# Learned estimates of DFT results for real and hypothetical materials

Compound; Theory; Remark; Formation energy E_f [eV/atom]
W0.49Ba0.25Pd0.17Zr0.09 metallic glass; ML-r2SCAN; a learned potential made the glass; 0.2
amorphous N92H8 at 2.896 g/cm³; ML-r²SCAN+rVV10; a learned potential made the glass; 0.1
a-Al0.42Si0.38P0.2O1.89; ML-r²SCAN+rVV10; a learned potential made the glass; -2.9
a-As0.31Se0.31S0.38; ML-r²SCAN+rVV10; a learned potential made the glass; 0.0
amorphous silicon tungsten hafnium oxynitride (W/(Si+W+Hf) = 0.17, Hf/(Si+W+Hf) = 0.16, N/(N+O) = 0.2); ML-r²SCAN+rVV10; a learned potential made the glass; -2.5
amorphous Nb59Si41 oxide; ML-r²SCAN+rVV10; a learned potential made the glass; -2.9
amorphous hafnium yttrium silicon oxynitride (Y/(Hf+Y+Si) = 0.26, Si/(Hf+Y+Si) = 0.07, N/(N+O) = 0.08); ML-r²SCAN+rVV10; a learned potential made the glass; -3.5
a-Si0.36Al0.23B0.21Ca0.2O1.58; ML-r²SCAN+rVV10; a learned potential made the glass; -3.0
a-Cr0.78H0.22 (1.914 g/cc); ML-r²SCAN+rVV10; a learned potential made the glass; 0.4
a-Te0.7Nb0.25Zr0.05O2.125; ML-r²SCAN+rVV10; a learned potential made the glass; -1.7
a-Ge0.5Al0.22Ga0.18Sn0.1O1.8; ML-r²SCAN+rVV10; a learned potential made the glass; -2.0
amorphous Zn73Y20In7 oxide; ML-r²SCAN+rVV10; a learned potential made the glass; -2.1